Properties predicted by machine learning for possibly hypothetical materials.

| crystal | space group | functional | plasma frequency [eV] |
|---|---|---|---|
| Y2Ga3Ni24Sb4 | #134 | ML-DFT (r2SCAN) | 2.07 |